Estimates, from a fitted model

compound | ML-estimated characteristic Debye temperature [kelvin]
PdNiSi₃ is 408
LiCdAs is 299
YGa5Ge is 287
RbFe₂N₂ is 333
Ni0.94Cr0.06Sb2 (space group Pnnm) is 270
Sr₂CuTe₀.₉₄W₀.₀₆O₆ is 390
CaPH₁₂C₃ is 357
Co₆Se₆Si is 281
Y3CoInSe7 is 237
Cu2Al is 375
orthorhombic GdCd₃ (space group Cmcm) is 195
Sb0.75Sn0.25 is 189
CoB₂ is 801
MoPtSi is 360
TbZrAs is 276
Ca₀.₉Sr₀.₁AgP is 311